Formula & Space group & Theory & Static relative permittivity \\
\hline
RbPt$_2$S$_3$ & R-3m & ML-r2SCAN and r2SCAN+rVV10 & 10 \\
BeSb$_2$O$_4$ & P4$_2$/mbc & ML-r2SCAN & 10 \\
MnAlVRuO$_6$ & P-1 & ML-r2SCAN+U, with HSE06's ε∞ & 17 \\
K2ZnGeSe4 & I-42m & ML-HSEsol & 8 \\
Rb$_3$HgO(PO$_4$) & Cm & ML-r2SCAN & 5.9 \\
Ca$_8$Cr$_2$Se$_7$S$_4$ & P2$_1$/c & ML-r2SCAN+rVV10 & 14 \\
CaY$_4$CdCu$_4$O$_{12}$ & I4/mmm & ML-r2SCAN and HSE06 & 22 \\
Nb$_3$Ga$_5$Sb$_2$O$_{15}$ & R-3 & ML-r2SCANh & 22 \\